Estimated by a model fitted to DFT

| Compound | Space group | Case | Functional | E_b (Fermi energy at the valence band edge, energy cost of separating the pair) [eV] |
|---|---|---|---|---|
| 3C-SiC | F-43m | Sr on C's site next to interstitial Cr | ML-HSE06 | -0.16 |